Surrogate-model predictions

* monoclinic HfO2, Cd at a site normally held by Hf immediately neighbouring the Cd-on-Hf substitution: estimated HSE06 energy lowering upon pairing, Cd_Hf(-2) + Cd_Hf(-2) → Cd_Hf–Cd_Hf(-4) -0.72 eV
* wurtzite GaN (P63mc), vacancy on the N sublattice as a nearest neighbour of Nb on the Ga sublattice: ML-HSE06 binding energy at E_F = the valence band's top -1.72 eV
* theta-Al2O3, Sn substituting for Al immediately neighbouring Ni at an interstitial site: estimated HSE06 charge-conserving binding energy for Sn_Al(-1) + Ni_i(0) → Sn_Al–Ni_i(-1) 0.75 eV
* Si2N2O (Cmc21), Zn on the Si site next to a H_i interstitial: ML-estimated HSE06 charge-conserving binding energy for Zn_Si(-2) + H_i(-1) → Zn_Si–H_i(-3) -0.99 eV
* ZB GaAs, Te_As-Fe_i pair: surrogate HSE06 binding energy of the complex formed via Te_As(+1) + Fe_i(0) → Te_As–Fe_i(+1) 0.05 eV
* 3C-SiC, complex of antimony in place of one carbon atom and an extra, interstitial carbon atom: ML-HSE06 pair binding energy at total charge +2 -0.13 eV
* Hf0.5Zr0.5O2 in hafnia's polar orthorhombic form, with Hf and Zr in alternate (001) planes, Ta on Hf's site next to W on Hf's site: estimated HSE06 binding energy (positive if they attract) (Ta_Hf(+1) + W_Hf(0) → Ta_Hf–W_Hf(+1)) 0.14 eV
* beta-Ga2O3 (C2/m), interstitial Ga beside an O vacancy: surrogate HSE06 binding energy with the Fermi level at the host's own trapped hole's level -1.46 eV
* anatase TiO2 (I41/amd), germanium substituting for titanium paired with substitutional tin on the titanium sublattice: ML-estimated HSE06 binding energy (positive if they attract) (Fermi level at the host's own trapped hole's level) 0.02 eV
* diamond cubic Si, interstitial C next to interstitial Na: surrogate HSE06 binding energy at E_F = the valence band's top 0.31 eV
* InGaZnO4 (P2/m), nearest-neighbor pair of Ta replacing a Zn atom and Hf on the In site, an ordered alloy: ML-HSE06 binding energy for all-neutral constituents -0.08 eV
* bixbyite Y2O3, Mg on Y's site next to N on O's site: estimated HSE06 equilibrium binding energy at the conduction band's bottom -0.33 eV